Predictions of a model fitted to DFT.

| Formula | Space group | System | Method | Remark | Result |
|---|---|---|---|---|---|
| trigonal V3Ni2Mo3O19 | P3m1, trigonal | - | ML-r²SCAN+U | - | effective mass of electrons 7.8 mₑ |
| orthorhombic LiSiB6 | Imma, orthorhombic | temperature: 300 | ML-r²SCAN+rVV10 | - | isotope-pure κ_ph at room temperature, averaged over directions (BTE, r2SCAN) 15.6 W/mK |
| hexagonal LaIn2Pt3 | P6/mmm, hexagonal | - | ML-DFT (r2SCAN) | - | ω_p 5.28 eV |
| Cd(0001) coating on BaSO4(001) | - | - | ML-r²SCAN+rVV10 | this method failed a lab check | reversible work per unit area to separate the interface into two free surfaces 0.33 J m⁻² |